Estimates, from a fitted model

For each compound: ML-estimated fundamental gap [electron-volts]; ML-estimated incompressibility [GPa]; ML-estimated formation enthalpy [eV/atom]
Al1 K1 Te2: 2.66 20.0 -0.96
Cd1 K2 Te2: 2.62 17.7 -0.96
mercuric nitride (Ia-3, cubic): 0.83 71 0.46
SnTe0.94Se0.06: 0.22 38.3 -0.31
K2Gd1.6Y0.4As2Se9: 1.55 25.0 -1.08
Nd3K6Fe2Ag9Te14: 0.85 30.3 -0.78
Ag4 Se14 Zr3: 1.11 48.0 -0.73
LiBe0.8Cd0.2P: 2.10 62 -0.62
Na2 Pd1 Se2: 1.25 34.4 -0.88
BaFe1.79Se1.8Te1.2: 0.20 32.3 -0.96
Al17H12O0.9N0.1: 1.76 50.0 -0.13
Cs3 Ga3 P4 S16: 3.25 17.9 -0.87
LiGa0.5In0.5Te2: 1.82 29.7 -0.70
K3LaCl6: 6.43 17.4 -2.43
Bi1 Nb2 O8 Tb1: 3.42 136 -2.79
As1 Se3 Si1: 1.72 22.1 -0.35